At the ML-r²SCAN with HSE06 band edges level, an O self-interstitial in scheelite terbium orthovanadate (remark: further charges may be stable; 4f levels left out) shows a transition level ε(+/0) measured from the VBM of 1.14 eV.
According to ML-r²SCAN+rVV10 with HSE06 band edges, a H interstitial defect in MgTe (magnesium telluride) in P6$_3$/mmc, no. 194 (remark: further charges may be stable) has a transition level ε(+/0) measured from the VBM of 1.09 eV.
According to ML-hybrid DFT (HSE06), S vacancy in Na12SeS2O15 in P-1 (remark: further charges may be stable) has a transition level ε(+/0) measured from the VBM of 1.43 eV.
At the ML-r²SCAN+rVV10 with HSE06 band edges level, a H interstitial defect in MgHg$_2$Se$_3$ in Imm2, no. 44 (remark: further charges may be stable) shows a transition level ε(+/0) measured from the VBM of 0.96 eV.
According to ML-r²SCAN+rVV10 with HSE06 band edges, a H interstitial defect in AgIn$_2$AsS$_2$ in I-4m2, no. 119 (remark: further charges may be stable) has a transition level ε(+/0) measured from the VBM of 0.77 eV.
At the ML-r²SCAN with HSE06 band edges level, an Au-on-O substitution in ZnSnO$_3$ (zinc tin trioxide) in R3c, no. 161 (remark: further charges may be stable) shows a transition level ε(+/0) measured from the VBM of 2.57 eV.
At the ML-hybrid DFT (HSE06) level, O vacancy in Ga4Ge3O12 in C2/m (remark: further charges may be stable) shows a transition level ε(+/0) measured from the VBM of 3.02 eV.
At the ML-r²SCAN with HSE06 band edges level, antisite Cr on the Hg sublattice in HgCrO$_4$ (mercury(II) chromate) in P2$_1$/c, no. 14 (remark: further charges may be stable) shows a transition level ε(+/0) measured from the VBM of 2.44 eV.
At the ML-hybrid DFT (HSE06) level, N on O's site in BaLa2In2O7 in P42/mnm (remark: further charges may be stable) shows a transition level ε(+/0) measured from the VBM of 1.16 eV.
According to ML-r²SCAN+rVV10 with HSE06 band edges, antisite Se on the In sublattice in SrIn$_6$Hg$_3$Se$_{11}$ in P-1, no. 2 (remark: further charges may be stable) has a transition level ε(+/0) measured from the VBM of 0.60 eV.
According to ML-r²SCAN with HSE06 band edges, a Ce-on-Sc substitution in ScTaO$_4$ (scandium orthotantalate) in P2/c, no. 13 (remark: further charges may be stable) has a transition level ε(+/0) measured from the VBM of 3.53 eV.
At the ML-r²SCAN with HSE06 band edges level, a S self-interstitial in NiSnS$_3$ in R3c, no. 161 (remark: further charges may be stable) shows a transition level ε(+/0) measured from the VBM of 0.72 eV.
According to ML-hybrid DFT (HSE06), a C self-interstitial in Fe$_4$C$_{13}$O$_{12}$S$_4$ in P-1, no. 2 (remark: further charges may be stable) has a transition level ε(+/0) measured from the VBM of 0.95 eV.
According to ML-r²SCAN with HSE06 band edges, a Bi vacancy in Ba$_4$Bi$_2$Te in I-42d, no. 122 (remark: further charges may be stable) has a transition level ε(+/0) measured from the VBM of 1.31 eV.
At the ML-r²SCAN with HSE06 band edges level, antisite O on the P sublattice in Ti$_3$O$_3$P$_2$ in Cmcm, no. 63 (remark: further charges may be stable) shows a transition level ε(+/0) measured from the VBM of 0.81 eV.
According to ML-DD-RSH-CAM, a Si-on-B substitution in BAsO$_4$ (boron arsenate) in P3$_1$21, no. 152 (remark: further charges may be stable) has a transition level ε(+/0) measured from the VBM of 6.65 eV.
At the ML-hybrid DFT (HSE06) level, a Mg-on-Al substitution in ZnInAlTe$_4$ in P-1, no. 2 (remark: further charges may be stable) shows a transition level ε(+/0) measured from the VBM of 0.08 eV.
According to ML-hybrid DFT (HSE06), a H interstitial defect in Zn$_2$OS in I-42d, no. 122 (remark: further charges may be stable) has a transition level ε(+/0) measured from the VBM of 2.55 eV.
At the ML-hybrid DFT (HSE06) level, V on Cu's site in Cu3NbSe2S2 in Cmm2 (remark: further charges may be stable) shows a transition level ε(+/0) measured from the VBM of 1.02 eV.
At the ML-DD-RSH-CAM level, a Pt-on-vanadium substitution in Mg$_4$V$_2$O$_9$ in P4$_2$/mcm, no. 132 (remark: further charges may be stable) shows a transition level ε(+/0) measured from the VBM of 2.14 eV.
According to ML-r²SCAN+rVV10 with HSE06 band edges, Ni on Hg's site in CdHgSe2 in P-4m2 (remark: further charges may be stable) has a transition level ε(+/0) measured from the VBM of 0.15 eV.
According to ML-PBE0, Mg on Y's site in Y2O3 in Ia-3 (remark: further charges may be stable) has a transition level ε(+/0) measured from the VBM of 1.22 eV.
At the ML-r²SCAN with HSE06 band edges level, Ru on Sn's site in ZnSnF6 in R-3 (remark: further charges may be stable) shows a transition level ε(+/0) measured from the VBM of 2.68 eV.
According to ML-hybrid DFT (HSE06), a Pr-on-Sr substitution in SrSi(PO$_4$)$_2$ in C2/m, no. 12 (remark: further charges may be stable; 4f levels left out) has a transition level ε(+/0) measured from the VBM of 5.84 eV.
At the ML-hybrid DFT (HSE06) level, a Bi-on-Ge substitution in SrGe$_3$S$_4$ in Pm, no. 6 (remark: further charges may be stable) shows a transition level ε(+/0) measured from the VBM of 1.18 eV.
At the ML-r²SCAN+rVV10 with HSE06 band edges level, S vacancy in Nd10S19 in P42/n (remark: further charges may be stable; 4f levels left out) shows a transition level ε(+/0) measured from the VBM of 0.54 eV.
At the ML-r²SCAN with HSE06 band edges level, an I-on-Se substitution in GeIrSe in P2$_1$, no. 4 (remark: further charges may be stable) shows a transition level ε(+/0) measured from the VBM of 0.96 eV.
According to ML-DD-RSH-CAM, a Mg interstitial defect in Sr$_3$BiN in Pm-3m, no. 221 (remark: further charges may be stable) has a transition level ε(+/0) measured from the VBM of 0.86 eV.
At the ML-hybrid DFT (HSE06) level, a Ga-on-Mg substitution in MgSn(CO$_3$)$_2$ in R-3, no. 148 (remark: further charges may be stable) shows a transition level ε(+/0) measured from the VBM of 3.55 eV.
At the ML-DD-RSH-CAM level, a Li-on-Ca substitution in Ca$_3$SiN$_3$H in C2/c, no. 15 (remark: further charges may be stable) shows a transition level ε(+/0) measured from the VBM of 0.46 eV.
At the ML-r²SCAN+rVV10 with HSE06 band edges level, a Sr-on-Ag substitution in LaSmAg$_2$Se$_2$S$_2$ in P-4, no. 81 (remark: further charges may be stable; 4f levels left out) shows a transition level ε(+/0) measured from the VBM of 1.94 eV.
At the ML-hybrid DFT (HSE06) level, a H-on-O substitution in SnGeO$_4$ in Cmmm, no. 65 (remark: further charges may be stable) shows a transition level ε(+/0) measured from the VBM of 2.93 eV.